Machine-learning estimates, not calculations

| Compound | System | Theory | Result |
|---|---|---|---|
| Y3Al5O12 | S(O) diffusing via V(O) [0], garnet | surrogate HSE06 | migration energy 3.72 eV |
| cuprite Cu2O | interstitial Bi, q = +1 | estimated r2SCAN | rate-limiting migration barrier 0.76 eV |